Rough figures, taken from calculations and perturbed at random

zinc-blende InP, O_P substitutional defect as a nearest neighbour of S at a site normally held by P by approximate HSE06 (remark: the host may rearrange around O_P–S_P(0)) -> binding energy (Fermi level at the conduction band's bottom) 0.56 eV
bixbyite Sc2O3, O monovacancy as a nearest neighbour of one Zr atom in place of a host Sc atom by approximate HSE06 -> binding energy (positive if they attract) (Fermi level at the conduction band's bottom) 0.61 eV
4H-SiC, Cl_C-P_C complex by approximate HSE06 -> stabilization energy of the pair in Cl_C(-1) + P_C(+1) → Cl_C–P_C(0) -0.07 eV
wurtzite AlN (space group P63mc), nearest-neighbor pair of a H_i interstitial and a vacancy on the Al site by approximate HSE06 (remark: v_Al can rearrange into a lower defect) -> binding energy (Fermi level at the conduction band's bottom) -0.09 eV
argutite (GeO2), As occupying one Ge site paired with one Al atom in place of a host Ge atom at nearest-neighbour distance by approximate HSE06 -> binding energy (positive if they attract) (Al_Ge(-1) + As_Ge(+1) → Al_Ge–As_Ge(0)) 0.39 eV
wurtzite GaN, first-neighbour pair formed by one In atom in place of a host Ga atom and the B-on-Ga substitution by approximate HSE06 -> binding energy (Fermi level at mid-gap) -0.05 eV
zircon, ZrSiO4, O vacancy beside Al in place of one Si atom by approximate HSE06 -> charge-conserving binding energy for Al_Si(-1) + v_O(+2) → Al_Si–v_O(+1) 0.69 eV
HfZrO4 (space group Pc), complex of aluminum replacing a zirconium atom and an Y_Zr substitution, an ordered alloy by approximate HSE06 -> fixed-charge binding energy (q = 0) 1.32 eV
baddeleyite-type HfO2, complex of substitutional Al on the Hf site and a vacant O site at nearest-neighbour separation by approximate HSE06 (remark: the host may rearrange around Al_Hf(+1)) -> binding energy evaluated at the host's own trapped hole's level 0.65 eV
diamond cubic Si, As on Si's site next to P on Si's site by approximate HSE06 -> charge-neutral pair binding energy 0.7 eV
zinc-blende CdTe (space group F-43m), nearest-neighbour configuration of the In_Cd substitutional defect and Cl at a site normally held by Te by approximate HSE06 -> binding energy associated with Cl_Te(+1) + In_Cd(+1) + 2 e⁻ → Cl_Te–In_Cd(0) 0.76 eV
zinc-blende GaAs (space group F-43m), complex of Be occupying one Ga site and substitutional O on the As site at nearest-neighbour separation by approximate HSE06 -> energy released by the reaction Be_Ga(-1) + O_As(+1) → Be_Ga–O_As(0) 0.82 eV